Estimated by a model fitted to DFT

PbSb2O6 (10-12)/t-HfO2 (100) stack
functional: surrogate r²SCAN+rVV10
W_sep: 2.1 J/m2

Cmcm Zr3AlN(010) on Pm-3m TbHg(110)
functional: surrogate r²SCAN+rVV10
W_sep: 2.97 J/m2

Ag2GeS3 (010)/SrGa2Te4 (010) stack
functional: surrogate r²SCAN+rVV10
W_sep: 0.57 J/m2

IrO2 (110)/WSi2 (001) stack
functional: surrogate r²SCAN+rVV10
W_sep: 4.21 J/m2

PtIn2 (111)/NiAs (10-10) stack
functional: surrogate r²SCAN+rVV10
W_sep: 1.36 J/m2

As2Te3 (201)/TaRuSb (110) stack
functional: surrogate r²SCAN+rVV10
W_sep: 1.65 J/m2

ZrTe (10-10)/MgGeN2 (010) stack
functional: surrogate r²SCAN+rVV10
remark: this method failed a lab check: work of separation
W_sep: 0.63 J/m2

GeO2 (100) (rutile structure)–Ba (110) interface
functional: surrogate r²SCAN+rVV10
remark: this method failed a lab check: a work of adhesion's change between two substrates
W_sep: 2.09 J/m2

Mo3B2 (110)/CaMg2As2 (10-11) stack
functional: surrogate r²SCAN+rVV10
remark: this method failed a lab check: work of separation
W_sep: 1.75 J/m2

Ir (110)/Nb5Te4 (100) stack
functional: surrogate r²SCAN+rVV10
W_sep: 1.93 J/m2

I4/mmm Gd2BiO2(101) on R-3c Cr2O3(01-12)
functional: surrogate r²SCAN+rVV10
remark: this method failed a lab check: work of separation
W_sep: 1.86 J/m2

Cu3Au (110)/MgGeN2 (010) stack
functional: surrogate r²SCAN+rVV10
remark: this method failed a lab check: work of separation
W_sep: 1.79 J/m2

P6/mmm AlB2(0001) on P63/mmc Ti(10-10)
functional: surrogate r²SCAN+rVV10
W_sep: 5.94 J/m2

SnO2 (101)/GdScO3 (110) stack
functional: surrogate r²SCAN+rVV10
W_sep: 2.32 J/m2

Cu3VSe4 (110)/NdGaO3 (001) stack
functional: surrogate r²SCAN+rVV10
W_sep: 1 J/m2

NbB2 (10-11)/BiSe2 (100) stack
functional: surrogate r²SCAN+rVV10
remark: this method failed a lab check: work of separation
W_sep: 1.35 J/m2